Estimates, from a fitted model

ML-estimated static dielectric constant
La0.2Gd1.8MnCoO6 = 17.9
SnCuTeO6 = 11.8
Sc0.07Al0.93N (P6_3mc) = 10.7
Ba6Hf2ZnSn2O15 = 19.4
VLaBa2O6 = 19.2
K3ZnB5O10 = 5.4
SrGe2H6O8 = 7.1
Pr4ZnO7 = 24.6
CaSi2Fe2O8 = 10.3
Tb2MnCoS6 = 17.8
B3Se8 = 8.2
HoTiPr2SbO9 = 25.6
C0.95Co0.05 = 6.8
HgH (I4/mmm) = 15.6
Se1.92Te0.08W = 12.7
Mn5N3ClO12 = 9.0
CoTeWO6 = 14.3
BaP2.9Sb0.1O8 (P2_1/m) = 7.9
MgTa2Sr3O9 = 27.4
W3Fe2O8 = 14.6
CoAl2S4 = 10.6
LaSmBa2Sb4O15 = 14.9
Zn2BH4Br2NO3 = 5.7
NiIn2SrO5 (P2_1/c) = 15.2
CeSbSeO6 = 11.2
Ba2V2CuO8 = 10.7
AlNbTi2Er2O11 = 22.6
Ba2LuNbCe0.0178Y0.0002O6.036 = 38.3
Al0.87B0.13N = 9.7
Sr3BiCl3O3 = 11.2
PtHf3O8 = 17.7
GdMo4HSe8S10 = 9.5